Surrogate-model predictions

{"compound": "m-ZrO2", "system": "substitutional Si on the Zr site next to one Ag atom in place of a host Zr atom", "method": "ML-HSE06", "complex binding energy with E_F at the host's own trapped hole's level [eV]": 0.53}
{"compound": "4H-SiC", "system": "B_Si-Mg_Si complex", "method": "surrogate HSE06", "binding energy at E_F = mid-gap [eV]": -0.44}
{"compound": "zinc-blende InP", "space_group": "F-43m", "system": "Mn on In's site next to interstitial H", "method": "ML-predicted HSE06", "binding energy associated with Mn_In(0) + H_i(+1) → Mn_In–H_i(+1) [eV]": 0.54}
{"compound": "HfZrO4", "space_group": "Pc", "system": "Cd in place of one Zr atom next to a missing Zr atom, an ordered alloy", "method": "estimated HSE06", "reaction energy gain for Cd_Zr(-2) + v_Zr(-2) → Cd_Zr–v_Zr(-4) [eV]": -0.07}
{"compound": "wurtzite AlN", "system": "P occupying one N site and one Te atom in place of a host N atom on neighbouring sites", "method": "ML-predicted HSE06", "association energy for P_N(0) + Te_N(+1) → P_N–Te_N(+1) [eV]": 0.08}
{"compound": "monoclinic HfO2", "space_group": "P21/c", "system": "P on Hf's site next to Ti on Hf's site", "method": "ML-predicted HSE06", "binding energy associated with P_Hf(-3) + Ti_Hf(-1) → P_Hf–Ti_Hf(-4) [eV]": -0.23}
{"compound": "zinc-blende SiGe", "system": "Cu_i interstitial beside Sb on the Si site, an ordered alloy", "method": "ML-predicted HSE06", "neutral binding energy [eV]": 0.67}
{"compound": "diamond (C)", "system": "complex of substitutional Ge and the vanadium interstitial", "method": "surrogate HSE06", "association energy (neutral defects, > 0 is attractive) [eV]": 0.85}
{"compound": "silicon", "system": "substitutional Pt on the Si site directly beside interstitial N", "method": "estimated HSE06", "pair binding energy (Pt_Si(0) + N_i(0) → Pt_Si–N_i(0)) [eV]": 1.47}
{"compound": "crystalline InGaZnO4, with Ga and Zn ordered in rows", "system": "V_In defect with Fe on the Zn sublattice as its nearest neighbour", "method": "estimated HSE06", "binding energy (positive if they attract) (Fe_Zn(+2) + v_In(0) → Fe_Zn–v_In(+2)) [eV]": 0.21}
{"compound": "zinc-blende GaAs", "space_group": "F-43m", "system": "N replacing an As atom next to W on the Ga site", "method": "ML-predicted HSE06", "association energy for N_As(0) + W_Ga(-1) → N_As–W_Ga(-1) [eV]": 0.64}
{"compound": "α-quartz SiO2", "system": "Li_i interstitial next to interstitial nitrogen", "method": "ML-predicted HSE06", "binding energy of the complex formed via Li_i(+1) + N_i(+1) → Li_i–N_i(+2) [eV]": -1.13}